# ML estimates for real and hypothetical materials (not first-principles results)

1. stack with a mixed oxide of gallium (50%) and phosphorus (50%) between amorphous SiO₂ and amorphous HfO₂: ML-DFT-r2SCAN (remark: a learned potential made the glass; this method failed a lab check; the HfO2 is largely crystalline) threshold voltage shift ΔVth -0.16 V
2. stack with a mixed oxide of europium (75%) and gallium (25%) between amorphous SiO₂ and amorphous HfO₂: ML-DFT-r2SCAN (remark: a learned potential made the glass; this method failed a lab check; the HfO2 is largely crystalline) threshold voltage shift ΔVth -0.33 V